ML-r2SCAN+rVV10 predicts that amorphous Ge60Se16Ba24 (remark: a learned potential made the glass) has a Young's modulus of 43 GPa.
ML-r2SCAN+rVV10 gives amorphous B56Zn17Y17Si10 oxide (remark: a learned potential made the glass) a Young's modulus of 69 GPa.
ML-r2SCAN+rVV10 gives a-Si<sub>0.61</sub>Ge<sub>0.31</sub>Ba<sub>0.08</sub>O<sub>1.92</sub> (remark: a learned potential made the glass) a Young's modulus of 56 GPa.
ML-r2SCAN+rVV10 gives a-Al<sub>0.64</sub>B<sub>0.36</sub>O<sub>1.5</sub> (remark: a learned potential made the glass) a Young's modulus of 115 GPa.
ML-r2SCAN+rVV10 predicts that a-Ta<sub>0.97</sub>Si<sub>0.03</sub>O<sub>2.485</sub> (remark: a learned potential made the glass) has a Young's modulus of 91 GPa.
ML-DFT (r2SCAN) predicts that amorphous Si67Zr7Ta26 (remark: a learned potential made the glass; the modulus is about 15% above a fully relaxed glass's) has a Young's modulus of 155 GPa.
ML-r2SCAN+rVV10 gives a-Ge<sub>21</sub>Sb<sub>5</sub>Se<sub>26</sub>Te<sub>48</sub> (remark: a learned potential made the glass) a Young's modulus of 18 GPa.
ML-DFT (r2SCAN) gives amorphous Co53Fe35B12 (remark: a learned potential made the glass; the modulus is about 15% above a fully relaxed glass's) a Young's modulus of 164 GPa.